1. CuP$_{2}$Se in Pbca, N substituting for Se: ML-r2SCAN+rVV10 with HSE06 band edges (remark: further charges may be stable) transition level above valence band (0/-1) 0.47 eV
2. BaBPO5 in P3221, K on Ba's site: ML-r2SCAN with HSE06 band edges (remark: further charges may be stable) transition level above valence band (0/-1) 1.39 eV